ML estimates for known or invented materials (not calculations)

With ML-r2SCAN, we obtain for a (010) slab of CuGaAlO$_{2}$(BiO$_{4}$) (Cc) an ionization potential of 6.26 eV. With ML-r2SCAN, we obtain for the Tl$_{2}$GeSnSe$_{4}$ (110) surface (I$\bar{4}$2m) an ionization potential of 4.47 eV. With ML-r2SCAN, we obtain for the HoAgMo$_{2}$O$_{8}$ (100) surface (P2/c) (remark: 4f levels left out) an ionization potential of 6.15 eV. With ML-r2SCAN, we obtain for the BaMgH$_{4}$ (001) surface (P2$_{1}$/c) an ionization potential of 4.84 eV. Calculations on the AgNb$_{3}$O$_{8}$ (100) surface (Immm) with ML-r2SCAN yield an ionization potential of 6.39 eV. With ML-r2SCAN, we obtain for the gadolinium iodate (010) surface (P2$_{1}$/c) an ionization potential of 7.26 eV. With ML-r2SCAN, we obtain for the gadolinium fluorosulfide (0001) surface (P$\bar{6}$m2) an ionization potential of 6.10 eV. Calculations on the zinc monoantimonide (001) surface (Pbca) with ML-r2SCAN yield an ionization potential of 4.61 eV.